- Na4Ga2S5 in P21/c: ML-DFT (r2SCAN) estimated E_g 3.2 eV